Output of a DFT surrogate for real and hypothetical materials (not calculations).

Calculations on GaTiTaO₆ [#102] with ML-r2SCAN + spin-orbit coupling yield a r2SCAN-calculated gap including spin-orbit effects of 2.4 eV.
Calculations on SrGa₄Se₇ [#31] with ML-r2SCAN + spin-orbit coupling yield a r2SCAN-calculated gap including spin-orbit effects of 2.3 eV.
Calculations on Si14H12ClNO [P-1] with ML-r2SCAN + spin-orbit coupling yield a r2SCAN-calculated gap including spin-orbit effects of 2.0 eV.
Calculations on La5Ga5Te4Se6O5 [Amm2] with ML-r2SCAN + spin-orbit coupling yield a r2SCAN-calculated gap including spin-orbit effects of 1.1 eV.